Surrogate-model predictions

When zinc sulfide (10-10) (P6₃mc) [4H polytype] covered by vanadium (111) (Im-3m) is calculated with ML-estimated r2SCAN+rVV10 (remark: this method failed a lab check: work of separation), the work per unit area to separate the interface into two free surfaces is 2.47 J m-2.

When F-43m CuI(111)A on P-3m1 SrMg2Bi2(0001) is calculated with ML-estimated r2SCAN+rVV10, the work per unit area to separate the interface into two free surfaces is 0.57 J m-2.

When silver hexafluorotantalate (001) (P4₂/mcm) covered by zinc diphosphide (001) (P4₃2₁2) is calculated with ML-estimated r2SCAN+rVV10, the work per unit area to separate the interface into two free surfaces is 0.83 J m-2.

We ran ML-estimated r2SCAN+rVV10 on Pm-3m YZn(111) on I4/mmm MoSi2(001) and found that its work per unit area to separate the interface into two free surfaces is 2.93 J m-2.